Machine-learning estimates for materials that may not exist:

With ML-RPBE, we obtain for the (110) surface of Pd3As3Se (space group I-43m) an E_ad of H using RPBE of 0.03 eV.
Calculations on F-43m GaP(110) on P-43m Cu3VSe4(110), fit 2 with ML-r2SCAN+rVV10 with HSE06 band edges yield a valence band lineup (GaP measured from Cu3VSe4) of -0.22 eV.
With ML-r2SCAN with HSE06 band edges, we obtain for VAu2 on ZnO(10-10) (remark: this method failed a lab check) an electron barrier height of -0.15 eV.
Calculations on a-In7Se11Si82 with ML-r2SCAN+rVV10 (remark: a learned potential made the glass) yield a tensile modulus of 84 GPa.
Calculations on a neutral Te vacancy in PdSnTe (space group Pbca) (Te-rich) with ML-DFT (r2SCAN) yield a formation energy of 2.34 eV.
With ML-HSE06 + spin-orbit coupling, we obtain for Mg0.375Cd0.0625Zn0.5625O/Mg0.0625Cd0.0625Zn0.875O on ZnO(10−10) (remark: this method failed a lab check) a valence band lineup (Mg0.375Cd0.0625Zn0.5625O measured from Mg0.0625Cd0.0625Zn0.875O) of -0.30 eV.
With ML-DFT (r2SCAN), we obtain for orthorhombic RbNaCoMnSe3 (space group P2_12_12_1) an ε_inf of 5.36.
With ML-DFT (r2SCAN), we obtain for YCuTeS (space group P21/c) an ε_∞ (r2SCAN) of 11.2.
Calculations on orthorhombic Cd3Hg2TeSe4 (space group Pna2_1) with ML-r2SCAN and r2SCAN+rVV10 yield an ε_inf of 8.9.
Calculations on trigonal Fe2Ag9Bi3S14 (space group P3_221) with ML-r2SCAN+rVV10 yield a B_0 of 46.5 GPa.
Calculations on the cubic Ba21Sr3Cu16O40 (100) surface (space group P4_332) with ML-RPBE yield an E_ad of Cl using RPBE of -1.17 eV.
With ML-DFT (r2SCAN), we obtain for a Ru2Si contact to InAlP2(001) an interfacial energy of 0.73 J/m^2.
Calculations on trigonal Dy3Si3Cu (space group P-3m1) with ML-DFT (r2SCAN) yield a modulus of rigidity of 63 GPa.
Calculations on a ZrIr3 contact to cadmium sulfide (0001) with ML-r2SCAN with HSE06 band edges (remark: this method failed a lab check) yield an electron barrier height of -0.21 eV.
With ML-DFT (r2SCAN), we obtain for orthorhombic MnC6S (space group Amm2) a heat of formation of 0.02 eV atom⁻¹.
Calculations on a-S30Se57W13 with ML-r2SCAN+rVV10 (remark: a learned potential made the glass) yield a mass density of 4.15 g/cm³.
Calculations on tetragonal MgSiAs2 (space group I-42d) with ML-r2SCAN, without spin-orbit coupling, averaged at 300 K, over all directions yield an average effective mass of holes of 0.41 m_0.
With ML-HSE06 + spin-orbit coupling, we obtain for Zn0.5Mg0.5Se0.5Te0.5/Si0.875Sn0.125 on Ge(110) (remark: this method failed a lab check) a valence band lineup (Zn0.5Mg0.5Se0.5Te0.5 measured from Si0.875Sn0.125) of -0.72 eV.
Calculations on a dilute La impurity in hexagonal Sc (space group P6_3/mmc) with ML-DFT (r2SCAN) yield a ΔH_sol (elemental solute reference) of 0.66 eV.
With ML-DFT (r2SCAN), we obtain for cubic Ba6Li4Sn2MoO7 (space group Pm-3m) an average linear thermal expansivity at T = 300 K of 17.1 10⁻⁶/K.
Calculations on the Ga0.1875In0.8125As/Zn0.125Cd0.1875Mg0.6875Se heterojunction on GaAs(001) with ML-HSE06 + spin-orbit coupling (remark: this method failed a lab check) yield a conduction band lineup (Zn0.125Cd0.1875Mg0.6875Se measured from In0.8125Ga0.1875As) of 0.77 eV.
Calculations on Be interstitial migration in B3 BeTe (ion charge: 2, path: the easiest) with ML-r2SCAN+rVV10 on a learned potential's paths yield a diffusion barrier of 0.30 eV.
Calculations on monoclinic MgFe2Se4 (space group Pc) with ML-hybrid DFT (HSE06) yield an estimated E_gap of 1.85 eV.
Calculations on orthorhombic TmRuMg (space group Pnma) with ML-DFT (r2SCAN) yield a room-temperature resistivity of 31.5 μΩ cm.